Calculated results with some random noise added

[approximate HSE06 hybrid DFT] BeO (space group P63mc), Cu migration by the interstitial mechanism, wurtzite, charge +1: migration barrier (within the (0 0 1) plane) = 0.7 eV